compound & space group & functional & result \\
\hline
KSr3(CO3)4 & R32 & ML-r2SCAN meta-GGA & predicted band gap 0.0 eV \\
SrEuF4 & P2_1/m & ML-r²SCAN, quasi-harmonic to first order & α_V/3 at room temperature (r2SCAN) 21 ppm/°C \\